Estimates for ideal, clean interfaces

{"compound": "hexagonal MoTe2(0001) deposited on tetragonal Ba2ZnN2(001)", "method": "ML-r2SCAN+rVV10", "work of separation [J/m²]": 0.56}
{"compound": "TiO2(101) (I41/amd) deposited on orthorhombic Y3GaO6(110)", "method": "ML-r2SCAN+rVV10", "work of separation [J/m²]": 1.31}
{"compound": "trigonal Mg3Nb6O11(11-20) deposited on post-perovskite CaPtO3(110)", "method": "ML-r2SCAN+rVV10", "work of separation [J/m²]": 3.92}
{"compound": "face-centered cubic Pt(110) deposited on cubic MgSe(100)", "method": "ML-r2SCAN+rVV10", "remark": "this method failed a lab check: work of separation", "work of separation [J/m²]": 1.74}
{"compound": "trigonal HfS2(0001) deposited on tetragonal ZnF2(101)", "method": "ML-r2SCAN+rVV10", "work of separation [J/m²]": 0.25}
{"compound": "Pnma PtSi(101) on Cmcm ScSi(111)", "method": "ML-r2SCAN+rVV10", "work of separation [J/m²]": 2.81}
{"compound": "monoclinic Y2MoO6(100) deposited on kesterite-type Cu2ZnSnS4(100)", "method": "ML-r2SCAN+rVV10", "work of separation [J/m²]": 1.41}
{"compound": "β-DyH2(111) deposited on trigonal PtS2(0001)", "method": "ML-r2SCAN+rVV10", "remark": "this method failed a lab check: work of separation", "work of separation [J/m²]": 1.95}